Learned estimates of DFT results for real and hypothetical materials.

ZnZrCuIn in P4mm was studied in ML-r²SCAN, where its ħω_p (max) equals 4.84 eV.
Mg2In2Bi3 in P-1 was studied in ML-r2SCAN+rVV10, where its DOS at E_F equals 0.278 per eV per atom.
Within ML-r²SCAN, Ta₂₁Ti₁₄Mn₅Co₇Ni in C2/m is found to have a product of resistivity and electron mean free path along the most favourable axis of 14.6 ×10⁻¹⁶ Ω m².
Within ML-r²SCAN, BaLaMgSiAsO₈ in P3m1 is found to have a maximum ω_LO(Γ) of 910 cm-1.
Within ML-r²SCAN, Nb2O5 in Pbam is found to have a C12 of 72 GPa.
Within ML-r²SCAN, Y₈Ti₄Ni₃₀Ir₃Pt₁₅ in Cm is found to have a magnetization M of 0.168 μ_B/atom.
Ra₂SrSn₂O₇ in I4/mmm was studied in ML-r²SCAN, where its binding energy of the electron polaron equals 96 meV.
As₁₆Te₃ in R-3m was studied in ML-r2SCAN+rVV10, where its C12 equals 33 GPa.